glassy SiO2-K2O-B2O3 (22.9 mol% K2O and 4.5 mol% B2O3, balance SiO2); ML-r2SCAN meta-GGA (remark: a learned potential made the glass); static dielectric constant 5.7
(103)-oriented Bi2AuP surface in I-42d; ML-r²SCAN+rVV10; work function 4.2 eV
CuBaP2O7 in P21/c; ML-HSE06 hybrid DFT; predicted band gap 4.4 eV
Ag3PS4 in Pmn21, V_Ag, at the defect's most favorable μ limit; ML-r²SCAN with HSE06 band edges (remark: further charges may be stable); formation energy with Fermi level in mid gap -0.2 eV
PbMg15B144N16 in R3m; ML-HSE06 hybrid DFT; predicted band gap 2.3 eV
LaSe on top of 6H-SiC (0001); ML-r²SCAN with HSE06 band edges (remark: this method failed a lab check); electron barrier 0.7 eV
Pm2SrPo2B9As3O26 in C2; ML-r2SCAN meta-GGA; electronic permittivity 3.6
Sr2IrNbO6 in C2/m, Hf on Sr's site; ML-r²SCAN with HSE06 band edges (remark: further charges may be stable); transition level above valence band (+1/0) 2.1 eV
Mo2CuLi2O8 in P-1; ML-r²SCAN and HSE06; static permittivity 10
amorphous SiO2/HfO2 stack with an oxide layer whose cations are 75% neodymium and 25% tantalum; ML-r2SCAN meta-GGA (remark: a learned potential made the glass; this method failed a lab check; the HfO2 is largely crystalline); threshold shift -0.43 V
PbAsF6·2H2O in P21/c; ML-r2SCAN meta-GGA; energy of formation -1.8 eV/atom
ZnIr2S4 in Pnma; ML-r2SCAN meta-GGA (remark: without LO-TO splitting); top optical phonon 434 cm-1
NiCaBaF7 in P21/m; ML-r²SCAN+U; mean electron mass 13 m_e
ordered Na0.75Li0.25MgAlP2 in P1; ML-HSE06 hybrid DFT; predicted band gap 2.5 eV
ordered Cd0.25Mg0.75S in P-43m, neutral V_S, sulfur-rich environment; ML-r2SCAN meta-GGA; defect formation energy 3.9 eV
Li2O2 in P42/mmc; ML-DD-r²SCANH with spin-orbit coupling; predicted band gap 7.3 eV